Approximate values from a learned model for materials that may not exist (not calculations)

We ran ML-r2SCAN on NaBi5Nb4O18 [Cm, monoclinic] and found that its electron effective mass is 1.6 electron masses. When LiNbBr6 [F-43m, cubic] is calculated with ML-r2SCAN+rVV10, the electron effective mass is 1.9 electron masses. When Sr5N2Se2 [P1] is calculated with ML-r2SCAN+rVV10, the electron effective mass is 0.3 electron masses. When Ca5Se3I2Cl2 [P-3m1, trigonal] is calculated with ML-r2SCAN+rVV10, without spin-orbit coupling, over all directions, the electron effective mass is 0.7 electron masses. We ran ML-r2SCAN on Rb2MgO2 [Pbcn] and found that its electron effective mass is 0.4 electron masses. We ran ML-r2SCAN+U+rVV10 on CrH2F2 [C2/m, monoclinic] and found that its electron effective mass is 8 electron masses. When C11H17FBa8O3 [P-1, triclinic] is calculated with ML-r2SCAN+rVV10, the electron effective mass is 2.5 electron masses. We ran ML-r2SCAN+rVV10 on Tb6PtI10 [P-1] and found that its electron effective mass is 1.1 electron masses. When Cr3Ag4H4NF14 [P2/m] is calculated with ML-r2SCAN+U, the electron effective mass is 4 electron masses. We ran ML-r2SCAN, without spin-orbit coupling, over all directions on Ni3SiO5 [I4/mcm] and found that its electron effective mass is 7 electron masses. We ran ML-r2SCAN+rVV10 on C5H6N4O4 [Pmm2] and found that its electron effective mass is 5 electron masses. We ran ML-r2SCAN on Sr3(BO3)Sb [P63/mmc] and found that its electron effective mass is 0.7 electron masses. When SrRaBr2F2 [P4mm, tetragonal] is calculated with ML-r2SCAN+rVV10, the electron effective mass is 0.4 electron masses. When Gd2Mg2O5 [P21/m, monoclinic] is calculated with ML-HSE06 with spin-orbit coupling where it matters, over all directions, the electron effective mass is 0.9 electron masses. We ran ML-r2SCAN on RbNb5O13 [Pbcm, orthorhombic] and found that its electron effective mass is 1.7 electron masses. When CsAg5S3 [P-62c] is calculated with ML-r2SCAN, the electron effective mass is 0.24 electron masses.